Crystal, Space group, Theory, Result
MnTe2Os2PdO12, "P-31c, no. 163", ML-r2SCAN+U and HSE06, electronic dielectric constant 5.9
CaZnCrTeO6, "P1, no. 1", ML-HSE06, electronic dielectric constant 3.9
Sc2WN4, "P21/m, no. 11", ML-r2SCAN, high-frequency dielectric constant ε∞ (r2SCAN) 7.3
CsCdNpTe3, "Pnma, no. 62", ML-r2SCAN and r2SCAN+rVV10, electronic dielectric constant 6.4
Ba4WN4I2, "P21/m, no. 11", ML-HSE06, electronic dielectric constant 4.3
Cs4Pr2Se3S4, "P2, no. 3", ML-HSE06, electronic dielectric constant 4.5
Ba3ZrSb2O9, "P63/mmc, no. 194", ML-r2SCAN, electronic dielectric constant 4.7
Bi6Ga2SeTe7, "P1, no. 1", ML-r2SCAN, high-frequency dielectric constant ε∞ (r2SCAN) 19
CaMg2B2O6, "P-1, no. 2", ML-HSE06, electronic dielectric constant 2.7
MgZr6CdSe3S8O3, "C2/c, no. 15", ML-r2SCAN and r2SCAN+rVV10, electronic dielectric constant 7.6
AgGa2O2(AsO4), "C2/c, no. 15", ML-HSE06, electronic dielectric constant 3.2
BaPd(PO4)2, "R-3, no. 148", ML-HSE06, electronic dielectric constant 4.0
CuZn7Ge8N16, P1, ML-r2SCAN, high-frequency dielectric constant ε∞ (r2SCAN) 6.4
Ca4SnSe5, "P212121, no. 19", ML-r2SCAN, high-frequency dielectric constant ε∞ (r2SCAN) 6.9
Cs2Hg2O3, "P21/m, no. 11", ML-r2SCAN, high-frequency dielectric constant ε∞ (r2SCAN) 3.6
Cs2MgGeTe4, P63/m, ML-r2SCAN, high-frequency dielectric constant ε∞ (r2SCAN) 5.1